Estimates only: a machine-learned model predicted what each named method would give, and no value below is a calculation or measurement. Some random noise has been added.

As for As on Si's site next to Cr on Si's site in zinc-blende SiGe (F-43m, an ordered alloy), the binding energy (positive if they attract) (between neutral defects) with ML-estimated HSE06 comes out at about 1.4 eV.
With exchange and correlation described by ML-estimated r²SCAN, the segregation energy per dopant atom for the N_Si substitutional defect at the buried interface of Ti3Sb-covered SiGe(100) (remark: an idealized interface) is -3.91 eV.
Note on an overlayer of Ag(111) on TaN-terminated Ta2N(11-21) with 11.8 atoms/nm² of sulfur at the buried interface (remark: not checked against measurements): interfacial work of separation with ML-estimated r²SCAN is about 0.4 J m⁻².
If you need the minimum segregation energy (interface minus semiconductor interior, at the most favourable site) for the Al/Si(110) interface with the Pt_i defect (remark: an idealized interface), ML-estimated r²SCAN gives -3.27 eV.
Evaluating the energy of segregation (dopant at the optimal interface site minus dopant in the semiconductor) for the platinum interstitial at the interface between Cr3Si and Si(110) (remark: an idealized interface) with ML-estimated r²SCAN gives -2.4 eV.
Checked the ML-estimated r²SCAN+rVV10 relaxed separation work (lower of the values for leaving the impurity on the film or on the substrate) for the Cr(110)/tungsten carbide-structured TaN(10-10) stack with sulfur at 0.67 monolayer coverage between the layers (remark: this method has passed no lab check, and failed one on pairs that react) and got about 0.3 J m⁻².
ML-estimated r²SCAN | antimony on a host lattice site at the interface of VSi2 on Ge(111) (remark: an idealized interface) | interfacial segregation energy | -1.10 eV
Question: For one zirconium atom in an interstitial position where ZrSi2 meets Ge(111) (remark: an idealized interface), what is the bulk-to-interface transfer energy (dopant energy at the best interface site minus that in the semiconductor) in ML-estimated r²SCAN? Answer: -2.4 eV.
Result for Mo(110)/TiN(110) with fluorine impurities at 3.3e14 cm⁻² between film and substrate (remark: this method has passed no lab check, and failed one on pairs that react), ML-estimated r²SCAN+rVV10 level, impurity-modified work of separation: 1.7 J m⁻².
Evaluating the neutral-interstitial binding energy for Ge containing chlorine at an interstitial site attached to the vacancy-dopant cluster SV with ML-estimated HSE06 gives 2.9 eV.
ML-estimated HSE06 predicts the binding energy of the complex for neutral defects (positive = bound) for the Bᵢ-Bi_Y associate in cubic yttrium(III) oxide (Ia3̄) to be 1.8 eV.
The short answer is that the ML-estimated HSE06 stepwise interstitial binding energy for the sodium interstitial attached to the vacancy-dopant cluster Mg3V in Si (remark: all defects neutral) is 2.03 eV.
The value we adopt for the ML-estimated r²SCAN relaxed work of adhesion of an interface holding 1.2e15 titanium atoms per square centimetre between Pt(111) and AlF3(01-12) (remark: not checked against measurements) is 0.7 J m⁻².
The predicted stepwise interstitial binding energy for a vacancy whose nearest neighbours include two Zn in diamond cubic Si (Fd-3m) after capturing one zinc atom in an interstitial position (remark: all defects neutral), using ML-estimated HSE06, is 3.3 eV.
With ML-estimated r²SCAN, the dopant segregation energy (positive if the dopant prefers the semiconductor interior to every interface site) for a single cobalt interstitial at the interface that Ge(100) forms with ErSi (remark: an idealized interface) is -1.7 eV.
ML-estimated r²SCAN puts the segregation energy (final minus initial energy as the dopant leaves the semiconductor interior for the best interface site) for nitrogen at a site normally held by Si located at the Si(110)/WGe2 boundary (remark: an idealized interface) at -2.14 eV.
For the Bi-Be pair (Bi_C–Be_Si) in 3C-carborundum, we find the ML-estimated HSE06 complex binding energy for neutral pair from neutral constituents (energy released on pairing) to be 4.3 eV.
We report the ML-estimated r²SCAN+rVV10 work of separation after relaxation for the interface between Ag(111) and MoO2(010) containing 9.3e14 atoms/cm² of carbon (remark: this method has passed no lab check, and failed one on pairs that react) as 0.2 J m⁻².
